Surrogate-model predictions

Nb2AlC(0001)/Tb(0001); estimated r2SCAN+rVV10; work of separation: 3.27 J/m²
Hf(10-10)/Ta(110); estimated r2SCAN+rVV10; work of separation: 4.32 J/m²
HoTl(110)/Au(111); estimated r2SCAN+rVV10; work of separation: 2.55 J/m²
Zr5Si3(10-11)/Be(10-11); estimated r2SCAN+rVV10; work of separation: 2.86 J/m²